Q: What does ML-r2SCAN meta-GGA give for the (101) surface plane of Zn2SnS4 in No. 121?
A: The E_vac − E_VBM is 6.62 eV.

Q: What does ML-r2SCAN meta-GGA give for the (10-10) surface plane of ordered Hf1.5Zr1.5MoO9 in No. 157?
A: The E_vac − E_VBM is 7.86 eV.

Q: What does ML-r2SCAN+rVV10 give for the (001) surface of SrCu2Se2 in I4/mmm?
A: The E_vac − E_VBM is 2.41 eV.

Q: What does ML-r2SCAN meta-GGA give for the (001) surface plane of LiNi3O6 in No. 141?
A: The E_vac − E_VBM is 5.69 eV.

Task: estimate the ML-r2SCAN+rVV10 result for the (010) surface plane of ordered Sn0.5Ge0.5Se0.125S0.875 in No. 6.
Answer: E_vac − E_VBM 4.98 eV

Task: estimate the ML-r2SCAN meta-GGA result for the (100) surface plane of Li2Tl5Ag3Mg2Hg2S14 in No. 21.
Answer: E_vac − E_VBM 5.76 eV

Q: What does ML-r2SCAN+rVV10 give for the (230) surface of MgCd3O4 in Pmn21?
A: The E_vac − E_VBM is 5.83 eV.

Q: What does ML-r2SCAN meta-GGA give for the (221) surface plane of K3PtH5 in No. 127?
A: The E_vac − E_VBM is 4.00 eV.

Task: estimate the ML-r2SCAN meta-GGA result for the (101) surface plane of Rb2K4CdP2Te in No. 123.
Answer: E_vac − E_VBM 2.13 eV

Q: What does ML-r2SCAN meta-GGA give for the (001) surface of Sc3Al6Fe3O16 in P21?
A: The E_vac − E_VBM is 3.61 eV.

Q: What does ML-r2SCAN+rVV10 give for the (001) surface plane of Al3Si7GeSe7 in No. 10?
A: The E_vac − E_VBM is 4.89 eV.

Q: What does ML-r2SCAN meta-GGA give for the (111) surface plane of BaSr3Ca3Sb2As2O17 in No. 195?
A: The E_vac − E_VBM is 4.78 eV.

Task: estimate the ML-r2SCAN+rVV10 result for the (110) surface plane of Rb2Al2SiS6 in No. 2.
Answer: E_vac − E_VBM 4.94 eV

Q: What does ML-r2SCAN+rVV10 give for the (100) surface plane of ordered Hg0.5Cd0.5Cl in No. 62?
A: The E_vac − E_VBM is 6.33 eV.

Task: estimate the ML-r2SCAN+rVV10 result for the (100) surface plane of Pb2TiO4 in No. 62.
Answer: E_vac − E_VBM 5.24 eV

Q: What does ML-r2SCAN meta-GGA give for the (010) surface plane of ordered Sr0.75Ba0.25B2O4 in No. 32?
A: The E_vac − E_VBM is 6.02 eV.

Task: estimate the ML-r2SCAN+rVV10 result for the (0001) surface plane of NaPdIO6 in No. 149.
Answer: E_vac − E_VBM 6.08 eV

Q: What does ML-r2SCAN+U give for the (31-3) surface plane of CaGd3Mg4V4O16 in No. 12?
A: The E_vac − E_VBM is 3.77 eV.

Task: estimate the ML-r2SCAN meta-GGA result for the (010) surface plane of In6SnGeTe16Pb5 in No. 7.
Answer: E_vac − E_VBM 5.06 eV

Task: estimate the ML-r2SCAN meta-GGA result for the (111) surface of Zn2In2RhVO9 in Cmcm.
Answer: E_vac − E_VBM 5.61 eV

Task: estimate the ML-r2SCAN+U result for the (111) surface plane of K4MoO5 in No. 15.
Answer: E_vac − E_VBM 3.39 eV

Q: What does ML-r2SCAN meta-GGA give for the (11-20) surface of GaYN2 in R3m?
A: The E_vac − E_VBM is 3.69 eV.

Task: estimate the ML-r2SCAN meta-GGA result for the (110) surface of LiYAuAl in F-43m.
Answer: E_vac − E_VBM 3.29 eV

Q: What does ML-r2SCAN+rVV10 give for the (010) surface of ZrGeTe4 in Cmc21?
A: The E_vac − E_VBM is 4.76 eV.

Task: estimate the ML-r2SCAN+rVV10 result for the (112) surface plane of Rb2HgS2 in No. 139.
Answer: E_vac − E_VBM 4.17 eV

Task: estimate the ML-r2SCAN meta-GGA result for the (101) surface plane of NaGaH4 in No. 88.
Answer: E_vac − E_VBM 6.69 eV

Task: estimate the ML-r2SCAN+rVV10 result for the (102) surface plane of RbNa4Sb3P6Se21 in No. 4.
Answer: E_vac − E_VBM 5.40 eV

Task: estimate the ML-r2SCAN meta-GGA result for the (001) surface plane of ordered Mg0.75Zn0.25Ga2O4 in No. 115.
Answer: E_vac − E_VBM 6.37 eV

Q: What does ML-r2SCAN meta-GGA give for the (010) surface plane of CsAu2InTe4 in No. 23?
A: The E_vac − E_VBM is 5.16 eV.

Q: What does ML-r2SCAN meta-GGA give for the (110) surface plane of ZnSi2O5 in No. 20?
A: The E_vac − E_VBM is 7.50 eV.

Q: What does ML-r2SCAN meta-GGA give for the (100) surface plane of NaY2Mg2SbS4 in No. 12?
A: The E_vac − E_VBM is 3.99 eV.

Task: estimate the ML-r2SCAN meta-GGA result for the (11-2) surface plane of ordered SiTe0.25S1.75 in No. 3.
Answer: E_vac − E_VBM 5.92 eV